Estimates for ideal, clean interfaces

Pm-3m BaMoO3(100) on Fm-3m GeTe(100) | ML-estimated r2SCAN+rVV10 (remark: this method failed a lab check: work of separation) | work of separation W_sep 1.1 J/m²
LiC(011) covered by CoB(001) | ML-estimated r2SCAN+rVV10 (remark: this method failed a lab check: work of separation) | work of separation W_sep 1.8 J/m²
CaF₂(110) covered by Fe(110) | ML-estimated r2SCAN+rVV10 (remark: this method failed a lab check: work of separation) | work of separation W_sep 0.6 J/m²
NaI(100) covered by Co₂FeGa(100) | ML-estimated r2SCAN+rVV10 (remark: this method failed a lab check: work of separation) | work of separation W_sep 0.7 J/m²